- Ga–In–Sn–Zn–O glass (16 at.% Ga, 16 at.% In, 4 at.% Sn, 4 at.% Zn and 60 at.% O): ML-r2SCAN+rVV10 (remark: a learned potential made the glass) ρ 6.16 g/cm^3